# Neural-network predictions for materials that may not exist

According to ML-r2SCAN, HfTaSi2 [P4/mmm] has a solar-weighted absorptance of an optically thick sample of 41.0 %. According to ML-r2SCAN, the V-Co-Pd compound V₃Co₄Pd [P4/mmm, no. 123] has a solar-weighted absorptance of an optically thick sample of 36.7 %.